Machine-learning estimates for materials that may not exist:

Calculations on NiCo2PO6 (R3, rhombohedral) with ML-r2SCAN+U yield a shear modulus of 94 GPa.
Calculations on As–Te glass (25 at.% As and 75 at.% Te) with an ML model of a learned potential yield a density of 5.62 g/cm³.
Calculations on the B$_4$As$_3$P (100) surface (No. 121) with ML-r2SCAN+rVV10 yield an ionization energy of 5.37 eV.
Calculations on the beta-lithium iron phosphate (101) surface with ML-r2SCAN+U yield an ionization energy of 4.80 eV.
Calculations on VPt3 on CdZnTe2(001) with ML-r2SCAN yield an interface energy of 0.85 J/m².
Calculations on Mo$_3$Ti$_2$UNa$_2$Ba$_3$S$_{18}$ (No. 12) with ML-r2SCAN yield a mean electron effective mass of 6.6 m_e.
With ML-r2SCAN, we obtain for the MnGa$_4$Se$_7$ (010) surface (No. 7) (from the bulk band edges) an ionization energy of 6.00 eV.
With ML-HSE06, we obtain for Y$_2$Sr$_2$O$_5$ (No. 2) an electronic permittivity of 3.41.